# ML estimates

ML-DFT-r2SCAN gives LiRe3Al (P21/m) a shear modulus G of 101 GPa.
ML-DFT-r2SCAN gives SnAu3Y4 (#25) a shear modulus G of 28.0 GPa.
ML-DFT-r2SCAN gives Rh3Cu (I4/mmm) a shear modulus G of 115 GPa.
ML-DFT-r2SCAN predicts that Rh4Mg5Y9 (#123) has a shear modulus G of 26.6 GPa.
ML-DFT-r2SCAN predicts that SnAl2Ag9 (#123) has a shear modulus G of 26.2 GPa.
ML-DFT-r2SCAN gives Ca2SrGeS4 (#14) a shear modulus G of 29.6 GPa.
ML-r²SCAN+rVV10 gives GeSbP (Pbam) a shear modulus G of 18.8 GPa.
ML-r²SCAN+U gives CoBi2SiO6 (#14) a shear modulus G of 65 GPa.
ML-DFT-r2SCAN predicts that AgLa3 (#123) has a shear modulus G of 16.9 GPa.
ML-r²SCAN+U gives WNiMg2O6 (#14) a shear modulus G of 84 GPa.
ML-DFT-r2SCAN predicts that V2ScAgTe4 (#11) has a shear modulus G of 25.3 GPa.
ML-DFT-PBEsol predicts that Sr2YBa3O4 (#11) has a shear modulus G of 12.1 GPa.
ML-r²SCAN+rVV10 predicts that CoCdSe2 (#158) has a shear modulus G of 16.4 GPa.
ML-DFT-r2SCAN predicts that Ba4PdAs (P2/m) has a shear modulus G of 5.7 GPa.
ML-r²SCAN+rVV10 predicts that AgKBr6 (#10) has a shear modulus G of 6.0 GPa.
ML-DFT-r2SCAN predicts that CrLiNa4KAs3 (#2) has a shear modulus G of 14.1 GPa.
ML-DFT-r2SCAN gives Al5Mg5Ba2 (#65) a shear modulus G of 29.2 GPa.
ML-DFT-r2SCAN predicts that Na2IBr (#166) has a shear modulus G of 10.8 GPa.
ML-r²SCAN+rVV10 predicts that Sn3Ti4Sr4N2O15 (#2) has a shear modulus G of 71 GPa.
ML-r²SCAN+U predicts that MoFeF6 (#2) has a shear modulus G of 24.9 GPa.
ML-r²SCAN+rVV10 gives Zr6Sb2As3Te (#12) a shear modulus G of 58 GPa.
ML-DFT-r2SCAN gives ScTiNi2Pt4 (I4/mmm) a shear modulus G of 100 GPa.
ML-r²SCAN+rVV10 predicts that Zn4SnSe4 (#164) has a shear modulus G of 22.2 GPa.
ML-DFT-PBEsol gives U2Ir3Si5 (Ibam) a shear modulus G of 82 GPa.